Estimated by a model fitted to DFT

P6/mmm ZrB2(10-11) on P6/mmm TaB2(10-12); ML-r²SCAN+rVV10; ideal work of separation: 3.2 J/m2
rhombohedral Ni₃S₂(101̄1) on a cubic DyNiSb(100) substrate; ML-r²SCAN+rVV10 (remark: this method failed a lab check: work of separation); ideal work of separation: 1.9 J/m2
Pnma TiB(210) on I41md NbP(101); ML-r²SCAN+rVV10; ideal work of separation: 3.6 J/m2
NiAl(110) deposited on N-terminated MoN(112̄0); ML-r²SCAN+rVV10 (remark: this method has passed no lab check, and failed one on pairs that react); ideal work of separation: 1.6 J/m2